Estimated by a model fitted to DFT

{"formula": "zinc-blende GaP", "case": "Ca interstitial in charge state +2", "xc": "ML-predicted r2SCAN", "rate-limiting migration barrier [eV]": 1.46}
{"formula": "C", "case": "As interstitial, q = -1, diamond-cubic", "xc": "estimated r2SCAN", "migration barrier [eV]": 5.13}
{"formula": "TiO2", "sg": "P42/mnm", "case": "Fe on interstitial sites carrying total charge +2, rutile", "xc": "estimated HSE06", "energy barrier for diffusion (excluding formation) [eV]": 1.43}
{"formula": "InGaZnO4", "case": "B on interstitial sites in charge state -1, ordered crystalline", "xc": "estimated r2SCAN", "migration barrier [eV]": 1.52}
{"formula": "CaF2", "case": "interstitial Ge [0], fluorite-type", "xc": "ML-HSE06", "hopping barrier for long-range diffusion [eV]": 0.75}
{"formula": "SiC", "sg": "F-43m", "case": "diffusing Zn interstitials with charge 0, 3C", "xc": "ML-estimated r2SCAN", "hopping barrier for long-range diffusion [eV]": 1.37}
{"formula": "In2O3", "sg": "Ia-3", "case": "Ag(i), q = +2, bixbyite", "xc": "surrogate HSE06", "long-range migration barrier [eV]": 0.75}
{"formula": "polar orthorhombic HfO2", "case": "interstitially diffusing W carrying total charge 0", "xc": "ML-predicted r2SCAN", "migration barrier [eV]": 2.31}
{"formula": "WSe2", "sg": "P63/mmc", "case": "interstitial Cr atom with charge +1, bulk 2H", "xc": "estimated r2SCAN", "energy barrier for diffusion (excluding formation) [eV]": 0.94}
{"formula": "ZnS", "sg": "F-43m", "case": "migration of interstitial Pt, zinc-blende, charge +2", "xc": "ML-r2SCAN", "diffusion barrier [eV]": 0.92}
{"formula": "Y3Al5O12", "sg": "Ia-3d", "case": "migration of interstitial Cr, garnet, charge +1", "xc": "surrogate r2SCAN", "migration barrier [eV]": 0.61}
{"formula": "ZrO2", "sg": "P42/nmc", "case": "interstitial Bi [+3], tetragonal", "xc": "surrogate r2SCAN", "migration enthalpy [eV]": 2}
{"formula": "bixbyite Sc2O3", "case": "-3 state of vacancy-mediated Y_Sc (V_Sc partner)", "xc": "ML-estimated r2SCAN", "migration barrier [eV]": 2.82}
{"formula": "CoSi2", "sg": "Fm-3m", "case": "Li hopping via vacancies, fluorite-type, on Si's site, paired with a vacancy of Si", "xc": "ML-estimated r2SCAN", "long-range migration barrier [eV]": 1.6}
{"formula": "GaN", "sg": "P63mc", "case": "-5 state of Ag(Ga) diffusing via V(Ga), wurtzite", "xc": "estimated r2SCAN", "migration barrier [eV]": 2.1}
{"formula": "zinc-blende BAs", "case": "interstitially diffusing Ca in the +2 charge state", "xc": "ML-r2SCAN", "migration enthalpy [eV]": 1.98}